Estimates, from a fitted model

For each compound: ML-estimated lattice parameter [Angstrom]; ML-estimated highest Γ-point phonon frequency [cm-1]; ML-estimated thermal expansion coefficient α [10⁻⁶/K]; ML-estimated Young's modulus [GPa]; ML-estimated bulk modulus [gigapascals]
Dy4InNi [#216] is 11.35 181 13 75 58
Li2O11Ta4 [#167] is 5.326 909 9 180 145
Cu4DyP12 [#204] is 8.62 477 9 140 95
Cl9Eu2Rb3 [#194] is 7.57 268 26 21 17.8
CeOPSr [#129] is 4.267 443 13 100 69
Eu2Mg3O6 [#139] is 5.257 610 10 200 135
GaLa3N [#221] is 4.981 319 10 100 69
Al3Ge2MoTm3 [#189] is 7.46 342 11 160 96
Ga0.68In0.32As0.27P0.73 [#216] is 5.311 362 5.9 110 77
Au5B2Si [#140] is 6.36 551 14 90 145
Bi4Cl6O [#186] is 8.83 483 24 32 30.3
Ba3Ta2Zn0.1Cd0.9O9 [#164] is 5.851 833 9 170 139
AlCr3La2 [#194] is 7.02 318 10 69 66
MgB2PtO6 [R-3] is 4.690 1213 7.3 230 166
LaGe2N2 [P-3m1] is 5.155 636 11 150 96
Mg2Ti [P63/mmc] is 4.863 289 16 80 59
Ti5.009Al0.2259Ge2.74Au0.0251 [#193] is 7.79 394 11 200 133
AsLuNi [#216] is 5.838 211 11 160 121
GeMg2P4Si [#82] is 5.716 469 4.4 90 76
Cu2Ga [#194] is 4.119 239 19 130 117
AlNi0.04Mo2.96 [#223] is 5.072 364 6.6 330 231
Ga7Pd3 [#229] is 8.91 243 15 130 109
(NH4)2RuCl6 [Fm-3m] is 9.39 2377 28 21 15.9
Cu0.86Ni0.14In2S4 [#227] is 10.54 351 11 67 72